Surrogate-model predictions

With surrogate r2SCAN+rVV10, we obtain for the Au(111)/SnSe(111) [Cmcm] interface (remark: this method failed a lab check: work of separation) a W_sep of 0.98 J/m2.
With surrogate r2SCAN+rVV10, we obtain for the TiAlN2(110) [rock salt (100)]/Pt2Si(100) interface a W_sep of 2.04 J/m2.
With surrogate r2SCAN+rVV10, we obtain for R-3c Ga2O3(0001) on P-4m2 InGaAs2(001) [zincblende (100)] a W_sep of 1.16 J/m2.
With surrogate r2SCAN+rVV10, we obtain for the Sr4As2O(001)/TiS3(001) interface a W_sep of 0.68 J/m2.
Calculations on the InGaP2(112) [zincblende (110)]/Bi2Al4O9(010) interface with surrogate r2SCAN+rVV10 yield a W_sep of 0.53 J/m2.
Calculations on P63/mmc Al5C3N(0001) on P41212 SiO2(101) with surrogate r2SCAN+rVV10 yield a W_sep of 1.6 J/m2.
With surrogate r2SCAN+rVV10, we obtain for the cubic La(100)/ZrIr3(100) interface a W_sep of 4.39 J/m2.
With surrogate r2SCAN+rVV10, we obtain for Fm-3m SnF3(100) on P4/nmm PbBrF(001) a W_sep of 0.32 J/m2.
Calculations on Pmmn TaNi3(100) on F-43m BN(111)B with surrogate r2SCAN+rVV10 (remark: this method failed a lab check: work of separation) yield a W_sep of 3.48 J/m2.
Calculations on the Sn(100)/AlP(110) interface with surrogate r2SCAN+rVV10 (remark: this method failed a lab check: work of separation) yield a W_sep of 0.72 J/m2.
With surrogate r2SCAN+rVV10, we obtain for the TaRuSb(110)/MgSc2S4(110) interface a W_sep of 1.58 J/m2.
With surrogate r2SCAN+rVV10, we obtain for the AlTi4N3(0001)/ThTe(110) interface a W_sep of 2.71 J/m2.
With surrogate r2SCAN+rVV10, we obtain for Pbcn FeAl3Si2(001) on Fm-3m KCl(100) (remark: this method failed a lab check: work of separation) a W_sep of 0.52 J/m2.
With surrogate r2SCAN+rVV10, we obtain for the TaON(100)/IrF3(01-12) interface a W_sep of 2.14 J/m2.
Calculations on the Ag3Sn(100)/CsS(010) interface with surrogate r2SCAN+rVV10 (remark: this method failed a lab check: work of separation) yield a W_sep of 0.48 J/m2.
Calculations on Pnma NdScO3(100) on P21/m Bi2In4S9(001) with surrogate r2SCAN+rVV10 yield a W_sep of 1.18 J/m2.